Output of a DFT surrogate (not calculations)

According to ML-r²SCAN, Mg7Be16N15 in No. 194 has an average electron effective mass of 0.97 m0.
At the ML-r2SCAN+rVV10 level, P2Te3O11 in P-1 shows an average electron effective mass of 1.74 m0.
At the ML-r2SCAN+rVV10, without spin-orbit coupling, over all directions level, Ba2SiTe4 in No. 4 shows an average electron effective mass of 0.71 m0.
At the ML-r²SCAN level, Ba7Sr7Ca4F36 in No. 5 shows an average electron effective mass of 0.60 m0.
According to ML-r2SCAN+U, AgPuF4 in No. 60 has an average electron effective mass of 7.5 m0.
At the ML-r2SCAN+rVV10 level, Rb2CaZnP2 in No. 72 shows an average electron effective mass of 0.34 m0.
At the ML-r2SCAN+U level, Ca3V6Cr2CdO16 in No. 6 shows an average electron effective mass of 7.4 m0.
At the ML-r2SCAN+rVV10 level, Ba3TeS2 in No. 164 shows an average electron effective mass of 0.43 m0.
At the ML-r2SCAN+rVV10 level, C10H8FNO2Ba in No. 2 shows an average electron effective mass of 6.1 m0.
According to ML-r2SCAN+U, CuMgV2O7 in No. 9 has an average electron effective mass of 9.3 m0.
At the ML-r2SCAN+rVV10 level, Nd2(CN2)NCl in No. 5 shows an average electron effective mass of 0.86 m0.
According to ML-r2SCAN+U, Li8Mn3Ge4O15 in No. 1 has an average electron effective mass of 0.51 m0.
According to ML-r2SCAN+rVV10, La2SiMoPtO9 in C2/c has an average electron effective mass of 4.2 m0.
According to ML-r²SCAN, Ti2ZnF8 in C2/m has an average electron effective mass of 9.5 m0.
At the ML-r2SCAN+rVV10 level, SrAg2ZrCl8 in No. 2 shows an average electron effective mass of 2.60 m0.
At the ML-r²SCAN level, niobium dioxide fluoride (NbO2F) in No. 146 shows an average electron effective mass of 1.28 m0.